Estimates, from a fitted model

For each compound: ML-estimated static dielectric constant; ML-estimated volume per atom [Å³]; ML-estimated optical dielectric constant; ML-estimated band gap [electron-volts]; ML-estimated Debye temperature [kelvin]
F5 Fe1 Ni1: 6.2 12.17 2.4 3.63 437
Ca2 O8 Si2 Ti1: 20.0 12.36 3.2 4.64 526
Br2 C4 Cl1 N3 O2: 3.89 19.21 2.9 4.11 164
Li5 N1 O4 W1: 10.6 9.89 3.6 3.78 489
Ga0.9B0.1N: 10.4 10.97 5.1 3.51 648
I6 In2 O21 Pb1 Si1: 13.9 15.21 4.1 3.99 237
Ba0.6Sr1.4YbNbCe0.018O6.036: 31.9 14.15 4.1 3.91 421
As1 Er1 S4: 10.6 23.1 5.9 2.37 252